These notes report only estimates from a machine-learned model of what the named methods would give, not calculations or measurements. Some random noise has been added.

The neutral-pair binding energy (positive when the pair is more stable than its separate neutral parts) that surrogate HSE06 assigns to a complex of a single W atom replacing Cu and substitutional C on the O site at nearest-neighbour separation in cuprite Cu2O is 2.5 eV.
For the complex binding energy (sum of the two neutral formation energies minus that of the neutral pair) for Hf on the Cd sublattice and the Cl_Te substitutional defect side by side in CdTe, the surrogate HSE06 value is 0.5 eV.
In the case of a complex of the Au interstitial and P on the O sublattice at nearest-neighbour separation in wurtzite BeO, the binding energy (separated minus paired, all defects neutral) from surrogate HSE06 is about 2.2 eV.
Based on surrogate HSE06, the association energy (energy released on pairing, with all species neutral) for the nearest-neighbour configuration of a vacant S site and the Cu_Mo substitutional defect in monolayer MoS2 is estimated at 2.5 eV.
For reference, the surrogate HSE06 neutral-state binding energy for an extra W atom on the monolayer immediately neighbouring B occupying one Mo site in monolayer MoSe2 is about 4.20 eV.
Surrogate HSE06 pairwise binding energy for one Zr atom in place of a host Ga atom with one Zn atom in an interstitial position as its nearest neighbour in In0.5Ga0.5As, with In and Ga in alternate (001) planes (the real alloy is mostly random) (remark: all defects neutral): about 0.7 eV.
For reference, the surrogate HSE06 neutral complex binding energy for ZnO (P63mc) containing a single Co atom replacing Zn and B at an interstitial site as nearest neighbours is 2.60 eV.
Estimated binding energy (cost of moving the two defects far apart, all species neutral) for a vacant In site paired with one La atom in place of a host Ga atom at nearest-neighbour distance in In0.5Ga0.5As, with In and Ga in alternate (001) planes (the real alloy is mostly random) (surrogate HSE06): about 0.8 eV.
For the nearest-neighbour pair of Ru on the La sublattice and the H_O substitutional defect in hexagonal La2O3, the neutral-state binding energy expected from surrogate HSE06 is 0.5 eV.
Using surrogate HSE06, we find that the binding energy for Ag substituting for In directly beside an interstitial Li atom in In0.5Ga0.5As, with In and Ga in alternate (001) planes (the real alloy is mostly random) (remark: all defects neutral) is 0.9 eV.
The neutral-pair binding energy (positive when the pair is more stable than its separate neutral parts) for the Fe-on-Si substitution in the first coordination shell of C at an interstitial site in β-Si3N4, according to surrogate HSE06, is 3.6 eV.
Entry for MoS2 (P63/mmc) with Bi occupying one S site sitting right next to N on the S sublattice (remark: all defects neutral): surrogate HSE06 pair binding energy = 0.9 eV.
The surrogate HSE06 functional places the defect-pair binding energy (all species neutral, positive for attraction) for a single O vacancy paired with Pt at a site normally held by Hf at nearest-neighbour distance in HfZrO4 at 4.43 eV.
For AlAs (F-43m) containing the Mo_i defect and a single Hf interstitial as nearest neighbours, the defect-pair binding energy (all species neutral, positive for attraction) expected from surrogate HSE06 is about 1.11 eV.
Property: pair binding energy (neutral charge states, negative if unbound); system: a defect pair in GaSb with interstitial Ag next to La occupying one Ga site; surrogate HSE06 value: about 1.9 eV.
Here the binding energy (drop in energy from two distant neutral defects to one neutral pair) for the S interstitial paired with an interstitial Cu atom at nearest-neighbour distance in SnO is given by surrogate HSE06 as 0.0 eV.
This section concerns Zn occupying one Al site as a nearest neighbour of substitutional vanadium on the Al site in Al2O3 (C2/m) (remark: all defects neutral), whose pair binding energy in surrogate HSE06 is 5.5 eV.
